formula, method, remark, result
SrSnO3/KTa0.75Sb0.25O3 on KTaO3(001), an ML model of a dielectric-dependent hybrid with spin–orbit coupling, this method failed a lab check, conduction band offset (KTa0.75Sb0.25O3 relative to SrSnO3) -0.18 eV
BaHf0.25Ti0.75O3/SrHfO3 on La0.5Bi0.5Al0.5Sc0.5O3(001), an ML model of a dielectric-dependent hybrid with spin–orbit coupling, this method failed a lab check, conduction band offset (SrHfO3 relative to BaHf0.25Ti0.75O3) 2.43 eV
PbHfO3/Ba0.5Sr0.5HfO3 on KTa0.75Nb0.25O3(001), an ML model of a dielectric-dependent hybrid with spin–orbit coupling, this method failed a lab check, conduction band offset (Ba0.5Sr0.5HfO3 relative to PbHfO3) 1.84 eV
β-Ga2O3/β-Al1.25In0.5Ga0.25O3 on β-Al0.5Ga1.5O3(001), an ML model of a dielectric-dependent hybrid with spin–orbit coupling, this method failed a lab check, conduction band offset (β-Al1.25In0.5Ga0.25O3 relative to β-Ga2O3) 0.40 eV
junction between La0.5Y0.5LuO3 and PbHf0.25Ti0.75O3 on BiScO3(001), an ML model of a dielectric-dependent hybrid with spin–orbit coupling, this method failed a lab check, conduction band offset (PbHf0.25Ti0.75O3 relative to La0.5Y0.5LuO3) -3.50 eV
junction between β-Al0.75Ga1.25O3 and β-AlScO3 on β-Al1.5Ga0.5O3(−201), an ML model of a dielectric-dependent hybrid with spin–orbit coupling, this method failed a lab check, conduction band offset (β-AlScO3 relative to β-Al0.75Ga1.25O3) 1.03 eV
junction between La0.5Bi0.5Al0.75Sc0.25O3 and BaTiO3 on SrTiO3(001), an ML model of a dielectric-dependent hybrid with spin–orbit coupling, this method failed a lab check, conduction band offset (BaTiO3 relative to La0.5Bi0.5Al0.75Sc0.25O3) -1.24 eV
junction between β-Al0.5In0.5GaO3 and β-Al1.25Ga0.75O3 on β-Al0.5In0.25Ga1.25O3(010), an ML model of a dielectric-dependent hybrid with spin–orbit coupling, this method failed a lab check, conduction band offset (β-Al1.25Ga0.75O3 relative to β-Al0.5In0.5GaO3) 1.35 eV
junction between β-Al0.25Ga1.75O3 and β-In0.5Ga1.5O3 on β-AlGaO3(001), an ML model of a dielectric-dependent hybrid with spin–orbit coupling, this method failed a lab check, conduction band offset (β-In0.5Ga1.5O3 relative to β-Al0.25Ga1.75O3) -0.67 eV
junction between Sr0.5Pb0.5Zr0.25Hf0.75O3 and BiScO3 on SrTiO3(001), an ML model of a dielectric-dependent hybrid with spin–orbit coupling, this method failed a lab check, conduction band offset (BiScO3 relative to Sr0.5Pb0.5Zr0.25Hf0.75O3) -0.38 eV
junction between β-Al1.25Ga0.75O3 and β-Al1.5Ga0.5O3 on β-Al0.75Ga1.25O3(001), an ML model of a dielectric-dependent hybrid with spin–orbit coupling, this method failed a lab check, conduction band offset (β-Al1.5Ga0.5O3 relative to β-Al1.25Ga0.75O3) 0.18 eV
junction between β-Al0.75Ga1.25O3 and β-Al1.25In0.25Ga0.5O3 on β-Al0.25Ga1.75O3(001), an ML model of a dielectric-dependent hybrid with spin–orbit coupling, this method failed a lab check, conduction band offset (β-Al1.25In0.25Ga0.5O3 relative to β-Al0.75Ga1.25O3) 0.01 eV
junction between β-Al1.25Ga0.75O3 and β-Al1.5Ga0.5O3 on β-Al0.25Ga1.75O3(−201), an ML model of a dielectric-dependent hybrid with spin–orbit coupling, this method failed a lab check, conduction band offset (β-Al1.5Ga0.5O3 relative to β-Al1.25Ga0.75O3) 0.17 eV
junction between Ba0.5Pb0.5HfO3 and SrHfO3 on Sr0.5Pb0.5Hf0.75Sn0.25O3(001), an ML model of a dielectric-dependent hybrid with spin–orbit coupling, this method failed a lab check, conduction band offset (SrHfO3 relative to Ba0.5Pb0.5HfO3) 1.23 eV
junction between PbTiO3 and Ba0.5Pb0.5TiO3 on BaSnO3(001), an ML model of a dielectric-dependent hybrid with spin–orbit coupling, this method failed a lab check, conduction band offset (Ba0.5Pb0.5TiO3 relative to PbTiO3) -0.04 eV
junction between KTa0.5Sb0.5O3 and Ba0.5Sr0.5Zr0.25Ti0.75O3 on LaYO3(001), an ML model of a dielectric-dependent hybrid with spin–orbit coupling, this method failed a lab check, conduction band offset (Ba0.5Sr0.5Zr0.25Ti0.75O3 relative to KTa0.5Sb0.5O3) -0.47 eV
β-Al1.5In0.5O3/β-Al0.75In0.5Ga0.75O3 on β-Ga2O3(010), an ML model of a dielectric-dependent hybrid with spin–orbit coupling, this method failed a lab check, conduction band offset (β-Al0.75In0.5Ga0.75O3 relative to β-Al1.5In0.5O3) -0.87 eV
KTaO3/Ba0.5Sr0.5Sn0.5Ti0.5O3 on SrTiO3(001), an ML model of a dielectric-dependent hybrid with spin–orbit coupling, this method failed a lab check, conduction band offset (Ba0.5Sr0.5Sn0.5Ti0.5O3 relative to KTaO3) 1.42 eV
BaZr0.5Sn0.5O3/BaSnO3 on PrScO3(001), an ML model of a dielectric-dependent hybrid with spin–orbit coupling, this method failed a lab check, conduction band offset (BaSnO3 relative to BaZr0.5Sn0.5O3) -3.32 eV
SrZr0.75Sn0.25O3/Ba0.5Ca0.5Zr0.25Hf0.75O3 on Sr0.5Ca0.5Zr0.5Ti0.5O3(001), an ML model of a dielectric-dependent hybrid with spin–orbit coupling, this method failed a lab check, conduction band offset (Ba0.5Ca0.5Zr0.25Hf0.75O3 relative to SrZr0.75Sn0.25O3) -0.40 eV
junction between SrHfO3 and BaHf0.75Ti0.25O3 on KNbO3(001), an ML model of a dielectric-dependent hybrid with spin–orbit coupling, this method failed a lab check, conduction band offset (BaHf0.75Ti0.25O3 relative to SrHfO3) -1.61 eV
junction between K0.5Na0.5NbO3 and PbGeO3 on La0.5Y0.5ScO3(001), an ML model of a dielectric-dependent hybrid with spin–orbit coupling, this method failed a lab check, conduction band offset (PbGeO3 relative to K0.5Na0.5NbO3) -1.29 eV
β-Al0.75In0.25GaO3/β-Al0.5In0.25Ga1.25O3 on β-Al0.25Ga1.75O3(001), an ML model of a dielectric-dependent hybrid with spin–orbit coupling, this method failed a lab check, conduction band offset (β-Al0.5In0.25Ga1.25O3 relative to β-Al0.75In0.25GaO3) -0.25 eV
junction between LaGaO3 and La0.5Y0.5Al0.5Sc0.5O3 on Ba0.5Pb0.5TiO3(001), an ML model of a dielectric-dependent hybrid with spin–orbit coupling, this method failed a lab check, conduction band offset (La0.5Y0.5Al0.5Sc0.5O3 relative to LaGaO3) 0.94 eV
junction between β-Al0.75Ga1.25O3 and β-In0.5Ga1.5O3 on β-Al0.75Ga1.25O3(001), an ML model of a dielectric-dependent hybrid with spin–orbit coupling, this method failed a lab check, conduction band offset (β-In0.5Ga1.5O3 relative to β-Al0.75Ga1.25O3) -1.10 eV
BiGaO3/Ba0.5Sr0.5Hf0.25Ti0.75O3 on SrSnO3(001), an ML model of a dielectric-dependent hybrid with spin–orbit coupling, this method failed a lab check, conduction band offset (Ba0.5Sr0.5Hf0.25Ti0.75O3 relative to BiGaO3) -0.20 eV
junction between SrZr0.5Hf0.5O3 and PbZr0.5Sn0.5O3 on PbZr0.5Sn0.5O3(001), an ML model of a dielectric-dependent hybrid with spin–orbit coupling, this method failed a lab check, conduction band offset (PbZr0.5Sn0.5O3 relative to SrZr0.5Hf0.5O3) -1.46 eV
BiGa0.75Y0.25O3/BaHf0.75Ti0.25O3 on La0.5Y0.5ScO3(001), an ML model of a dielectric-dependent hybrid with spin–orbit coupling, this method failed a lab check, conduction band offset (BaHf0.75Ti0.25O3 relative to BiGa0.75Y0.25O3) 0.08 eV
junction between β-Al0.75Ga1.25O3 and β-In0.25Ga1.75O3 on β-Al0.25In0.25Ga1.5O3(010), an ML model of a dielectric-dependent hybrid with spin–orbit coupling, this method failed a lab check, conduction band offset (β-In0.25Ga1.75O3 relative to β-Al0.75Ga1.25O3) -0.94 eV
SrSnO3/Sr0.5Pb0.5Hf0.5Ti0.5O3 on CaSnO3(001), an ML model of a dielectric-dependent hybrid with spin–orbit coupling, this method failed a lab check, conduction band offset (Sr0.5Pb0.5Hf0.5Ti0.5O3 relative to SrSnO3) 0.46 eV
junction between KNbO3 and Ba0.5Sr0.5Zr0.75Sn0.25O3 on PrScO3(001), an ML model of a dielectric-dependent hybrid with spin–orbit coupling, this method failed a lab check, conduction band offset (Ba0.5Sr0.5Zr0.75Sn0.25O3 relative to KNbO3) 2.71 eV
AgNbO3/AgTaO3 on CaHfO3(001), an ML model of a dielectric-dependent hybrid with spin–orbit coupling, this method failed a lab check, conduction band offset (AgTaO3 relative to AgNbO3) 0.79 eV